Estimated by a model fitted to DFT

4H-SiC, Pt_C substitution beside boron at a silicon site | ML-HSE06 (remark: shallow levels aren't counted) | ε(-1/-2) measured down from the conduction band edge: 0.09 eV
Al2O3 (C2/m), migration of interstitial tantalum, θ-phase, charge +4 | estimated HSE06 | energy barrier for diffusion (excluding formation): 2 eV
polar orthorhombic HfO2, C interstitial in the first coordination shell of Mn occupying one Hf site | ML-predicted HSE06 (remark: shallow levels aren't counted) | ε(-4/-5) above the valence band maximum: 5.16 eV
β-Ga2O3, Cl_i interstitial paired with interstitial F | ML-predicted HSE06 (remark: shallow levels aren't counted) | transition level above valence band (0/-1): 3.31 eV
monoclinic ZrO2 (P21/c), C replacing a Zr atom paired with an extra, interstitial F atom | surrogate HSE06 | binding energy for C_Zr(+2) + F_i(+1) → C_Zr–F_i(+3): 1.06 eV
wurtzite GaN, Ge on Ga's site next to Mn on Ga's site | surrogate HSE06 | charge-neutral pair binding energy: 2.12 eV